Approximate values from a learned model for possibly hypothetical materials (not simulated directly):

compound & symmetry & method & 400–700 nm absorption cross section per volume of a sphere in water in the small-particle limit [μm²/μm³] \\
\hline
LaRh$_6$GeSi$_3$ & P$\bar{6}$ & ML-r²SCAN & 14.1 \\
Zn5Cu10Ag9Te3 & P21/m & ML-r²SCAN & 18.9 \\
YPt$_5$ & P4/mmm & ML-r²SCAN & 14.6 \\
Ba2CrAs3 & Cmcm & ML-r²SCAN+rVV10 & 12.5 \\
Sc$_6$PZn$_2$ & Immm & ML-r²SCAN & 22.1 \\
Ba$_2$ScN$_3$ & I4/mmm & ML-r²SCAN & 17.5 \\
La$_8$Ti$_4$Bi$_6$P$_3$S$_3$ & I4mm & ML-r²SCAN+rVV10 & 13.0 \\
Sr$_3$MgGa$_2$ & P4/mmm & ML-r²SCAN & 33.2 \\
ScTiN2 & R-3m & ML-r²SCAN & 17.2 \\
TaPd6Al & P4/mmm & ML-r²SCAN & 8.70 \\
AlInGa8Pd8 & R-3m, No. 166 & ML-r²SCAN & 19.8 \\
Sr3Co3Ge6Mo2Rh & R3m & ML-r²SCAN & 14.3 \\
La$_3$In$_7$BiAu$_{19}$ & Pm & ML-r²SCAN & 18.4 \\
Ca5Ag11Au2 & Pm-3m & ML-r²SCAN & 38.1 \\
hafnium diarsenide & P4/nmm & ML-r²SCAN & 11.2 \\
Sc$_6$SnTe$_3$Se$_2$ & C2/m & ML-r²SCAN+rVV10 & 18.1 \\
LaNi$_2$GeAs & Cmcm & ML-r²SCAN & 17.7 \\
Mg3CuSi2In3 & Pc & ML-r²SCAN & 8.27 \\
Co$_2$RhCa & P4/mmm & ML-r²SCAN & 16.0 \\
V$_3$GaH$_2$ & R$\bar{3}$m & ML-r²SCAN & 12.2 \\
CaCo$_{12}$Y$_6$ & R$\bar{3}$m & ML-r²SCAN & 15.4 \\
CaTiIr$_2$Si & I$\bar{4}$m2 & ML-r²SCAN & 11.8 \\
WRh$_4$ & I4/m & ML-r²SCAN & 6.60 \\
PdRh$_2$Sr$_6$ & P$\bar{3}$1m & ML-r²SCAN+rVV10 & 32.2 \\